Estimated by a model fitted to DFT

Crystal; Space group; Case; Method; Migration barrier [eV]
3C-silicon carbide; F-43m, #216; diffusion of C-site Fe via C vacancies, -2 charge state; ML-estimated HSE06; 4.82